Surrogate-model predictions

silicon, 1NN complex of Cl at an interstitial site with an extra K atom between lattice sites by ML-HSE06 → fixed-charge binding energy (q = +2) -0.02 eV
β-Ga2O3, first-neighbour pair formed by substitutional As on the O site and Hf at a site normally held by Ga by ML-estimated HSE06 → complex binding energy, As_O(+1) + Hf_Ga(+1) → As_O–Hf_Ga(+2) -0.54 eV
rhombohedral LaAlO3, complex of P occupying one Al site and a single Ni atom replacing La at nearest-neighbour separation by ML-HSE06 → Fermi-level-dependent binding energy at the valence band's top -0.06 eV
Si2N2O (space group Cmc21), nearest-neighbour pair of the O_N substitutional defect and the Sn_Si substitutional defect by estimated HSE06 → fixed-charge binding energy for O_N(-1) + Sn_Si(-2) → O_N–Sn_Si(-3) 0.46 eV
bixbyite In2O3 (space group Ia-3), Hf_In-W_In pair by ML-estimated HSE06 → energy gain upon Hf_In(+1) + W_In(+3) → Hf_In–W_In(+4) -0.91 eV
WSe2, Ni on interstitial sites in the +1 charge state, bulk 2H by ML-r2SCAN → long-range migration barrier 0.86 eV
4H-SiC (space group P63mc), tin atom occupying a carbon site next to a Mn_i interstitial by ML-HSE06 → binding energy of the complex formed via Sn_C(0) + Mn_i(+2) → Sn_C–Mn_i(+2) 0.66 eV
monoclinic HfO2, single Ag atom replacing Hf in the first coordination shell of the Te-on-O substitution by estimated HSE06 → fixed-charge binding energy for Ag_Hf(-1) + Te_O(+2) → Ag_Hf–Te_O(+1) 3.91 eV
HfZrO4 (space group Pc), O vacancy as a nearest neighbour of Al at a site normally held by Zr, an ordered alloy by surrogate HSE06 (remark: shallow levels aren't counted) → transition level below conduction band (+1/0) 1.36 eV
wurtzite GaN (space group P63mc), 1NN complex of substitutional Al on the Ga site with substitutional Nb on the Ga site by ML-predicted HSE06 → binding energy evaluated at the conduction band's bottom 0.02 eV
α-quartz SiO2, S_O substitutional defect and Be at a site normally held by Si side by side by ML-HSE06 → fixed-charge binding energy (q = -2) 0.7 eV
rutile GeO2, 1NN complex of Cd at a site normally held by Ge with the O_Ge substitutional defect by ML-predicted HSE06 → binding energy (positive if they attract) (Fermi level at mid-gap) 1.3 eV
zinc-blende GaSb, Nb_Ga-V_Ga pair [+1] by surrogate HSE06 → hopping barrier for long-range diffusion 1.8 eV
alpha-Al2O3, complex of an extra, interstitial Cr atom and a Cr interstitial by ML-predicted HSE06 → binding energy with pair and constituents neutral 1.43 eV
anatase TiO<sub>2</sub>, interstitial vanadium diffusion, +2 charge state by ML-estimated r²SCAN → migration barrier 1.34 eV
C, +1 state of interstitially diffusing Cr, diamond-cubic by ML-r2SCAN → migration barrier 2.05 eV